Approximate values from a learned model (not calculations).

ML-r2SCAN run on CeCu2Si (R-3m, rhombohedral) finished: ħω_p = 3.12 eV
ML-r2SCAN run on Ta4BePC2 (001) (P-4m2, tetragonal) finished: E_surf = 1.70 J/m²
ML-r²SCAN+rVV10 run on tungsten disilicide (110)/ML molybdenum ditelluride junction finished: Wad (unrelaxed) = 0.99 J/m²
ML-r²SCAN+rVV10 with HSE06 band edges run on niobium(110) bonded to La-terminated lanthanum oxyorthosilicate (010) finished: n-type Schottky barrier = 1.73 eV
an ML model of a learned potential run on Ga–Si–S glass (6 at.% Ga, 36 at.% Si and 58 at.% S) finished: mass density (ρ) = 1.94 g/cc
ML-r2SCAN run on largely disordered Al3Lu on top of a-ZrO2 (remark: a learned potential made the glass) finished: W_sep (unrelaxed) = 2.86 J/m²
ML-r2SCAN run on Ba2ZnS3 (210) (Pnma, orthorhombic) finished: IP = 4.57 eV
ML-HSE06 run on Ga2WN4 (C2/c) finished: electronic part of the relative permittivity (εel) = 6.19